Surrogate-model predictions for possibly hypothetical materials.

When the (103) surface of Zr4Ge8Pd7Rh (I4/mmm) is calculated with ML-r2SCAN, the vacuum work function is 4.40 eV. We ran ML-r2SCAN on the (100) surface of Ir4MoFe (P4/mmm) and found that its vacuum work function is 4.56 eV. When the (0001) surface of SmRhIn (P-62m) is calculated with ML-r2SCAN, the vacuum work function is 3.24 eV. When the (111) surface of La3FeO (Pm-3m) is calculated with ML-r2SCAN+rVV10, the vacuum work function is 3.09 eV. When the (010) face of Mn₂SbTe (Immm) is calculated with ML-r2SCAN+D4, the vacuum work function is 4.53 eV. We ran ML-r2SCAN on the (001) surface of Mg2IrSn (P42/mnm) and found that its vacuum work function is 3.60 eV. When the (110) face of AlMg₃C (Pm3̄m) is calculated with ML-r2SCAN+rVV10, the vacuum work function is 3.33 eV. When the (2-1-11) surface of AgHfCr2S6 (P-31m) is calculated with ML-r2SCAN, the vacuum work function is 5.75 eV. We ran ML-r2SCAN on the (100) face of ZnCuZrHf (P4mm) and found that its vacuum work function is 3.99 eV. When the (001) face of In₃Te (Imm2) is calculated with ML-r2SCAN, the vacuum work function is 4.01 eV. When the (112̄0) face of GaMn₂Mg (P6̄m2) is calculated with ML-r2SCAN, the vacuum work function is 3.96 eV. We ran ML-r2SCAN+rVV10 on the (001) surface of KSc2Ti5Bi6Te22As4 (C2/m) and found that its vacuum work function is 4.79 eV.